Crystal; Space group; System; Method; Four phonon percent of heat carrying phonons scattering
Na2ZnB6S11; C2/c, no. 15; for T = 300 K; ML-r²SCAN; 21.3
Cs4CdAs14; P21/c, no. 14; for T = 300 K; ML-r²SCAN+rVV10; 13.7